Surrogate-model predictions for possibly hypothetical materials (not calculations):

crystal	space group	system	theory	result
CaTiPt2Al	I-4m2	(100) surface	ML-r²SCAN	workfunction 3.7 eV
ScRu contact to Si(111), with Hf segregation	-	-	ML-r²SCAN	γ_int -0.8 J m-2
tetragonal AuBaLaRh4Sb3	P-4m2, no. 115	-	ML-r²SCAN	ħω_p 3.3 eV
monoclinic F7HRb2Ti	Pc, no. 7	-	ML-r²SCAN	hole effective mass 31 m₀